Estimates for ideal, clean interfaces

| Crystal | Theory | Work of separation [J/m²] |
|---|---|---|
| P63/mmc Sr(0001) on Pm-3m FeCo(110) | ML-r2SCAN+rVV10 | 2.3 |